rhombohedral Sc<sub>6</sub>WO<sub>12</sub> (R-3), Nb substitutional on W (Nb<sub>W</sub>), optimal growth conditions for forming the defect by ML-r2SCAN with HSE06 band edges (remark: further charges may be stable) → defect formation energy E^f for a mid-gap Fermi level 0.41 eV
monoclinic BaMoO<sub>3</sub>(SeO<sub>3</sub>) (P2<sub>1</sub>/c), K substitutional on Ba (K<sub>Ba</sub>), optimal growth conditions for forming the defect by ML-r2SCAN with HSE06 band edges (remark: further charges may be stable) → defect formation energy E^f for a mid-gap Fermi level 0.47 eV
orthorhombic Zn<sub>2</sub>SnO<sub>4</sub> (Imma), In substitutional on Zn (In<sub>Zn</sub>), optimal growth conditions for forming the defect by ML-r2SCAN with HSE06 band edges (remark: further charges may be stable) → defect formation energy E^f for a mid-gap Fermi level -0.96 eV
triclinic ordered HgTe<sub>0.75</sub>Se<sub>0.25</sub> (P1), Br substitutional on Te (Br<sub>Te</sub>) by an ML model of the study of a defect (r2SCAN+rVV10, against HSE06's band edges, with one trapped carrier's self-interaction removed) (remark: further charges may be stable) → defect formation energy at mid-gap under the most favorable growth conditions 0.12 eV
cubic TbPtSb (F-43m), N substitutional on Sb (N<sub>Sb</sub>), optimal growth conditions for forming the defect by ML-r2SCAN with HSE06 band edges (remark: further charges may be stable) → defect formation energy E^f for a mid-gap Fermi level 4.24 eV
triclinic Na<sub>2</sub>HfSi<sub>2</sub>O<sub>7</sub> (P-1), Dy substitutional on Na (Dy<sub>Na</sub>), optimal growth conditions for forming the defect by ML-r2SCAN with HSE06 band edges (remark: further charges may be stable) → defect formation energy E^f for a mid-gap Fermi level -0.46 eV
CdP2 (P43212), N on P's site, in the growth that favours it most by ML-r2SCAN with HSE06 band edges (remark: further charges may be stable) → defect formation energy E^f for a mid-gap Fermi level 1.74 eV
orthorhombic BiTaO<sub>4</sub> (Pbcn), N substitutional on O (N<sub>O</sub>), optimal growth conditions for forming the defect by ML-r2SCAN with HSE06 band edges (remark: further charges may be stable) → defect formation energy E^f for a mid-gap Fermi level 2.25 eV
monoclinic Be<sub>2</sub>Si<sub>2</sub>As<sub>3</sub>P (C2), Al substitutional on As (Al<sub>As</sub>) by an ML model of the study of a defect (r2SCAN, against HSE06's band edges) (remark: further charges may be stable) → defect formation energy at mid-gap under the most favorable growth conditions 2.88 eV
Al2SnS4 (Pnma), Mg on Al's site, in the growth that favours it most by ML-r2SCAN with HSE06 band edges (remark: further charges may be stable) → defect formation energy E^f for a mid-gap Fermi level 0.02 eV
tetragonal Al<sub>2</sub>CO (I-42d), Pd substitutional on Al (Pd<sub>Al</sub>) by an ML model of the study of a defect (r2SCAN, against HSE06's band edges) (remark: further charges may be stable) → defect formation energy at mid-gap under the most favorable growth conditions 5.20 eV
orthorhombic antiperovskite Ca<sub>3</sub>PN, Ca antisite on the N site (Ca<sub>N</sub>), optimal growth conditions for forming the defect by ML-r2SCAN with HSE06 band edges (remark: further charges may be stable) → defect formation energy E^f for a mid-gap Fermi level 3.48 eV
orthorhombic BaCu<sub>2</sub>TeSe (Pnma), interstitial H atom (H<sub>i</sub>) by an ML model of the study of a defect (r2SCAN, against HSE06's band edges) (remark: further charges may be stable) → defect formation energy at mid-gap under the most favorable growth conditions 1.59 eV
monoclinic BiInTeS<sub>2</sub> (P2<sub>1</sub>/m), As substitutional on Te (As<sub>Te</sub>), optimal growth conditions for forming the defect by ML-r2SCAN+rVV10 with HSE06 band edges (remark: further charges may be stable) → defect formation energy E^f for a mid-gap Fermi level 0.61 eV
tetragonal TeI<sub>2</sub> (P4<sub>1</sub>2<sub>1</sub>2), N substitutional on Te (N<sub>Te</sub>) by an ML model of the study of a defect (r2SCAN, against HSE06's band edges) (remark: further charges may be stable) → defect formation energy at mid-gap under the most favorable growth conditions 3.65 eV
orthorhombic Dy<sub>2</sub>S<sub>3</sub> (Iba2), interstitial Cu atom (Cu<sub>i</sub>) by an ML model of the study of a defect (r2SCAN+rVV10, against HSE06's band edges) (remark: further charges may be stable) → defect formation energy at mid-gap under the most favorable growth conditions 0.03 eV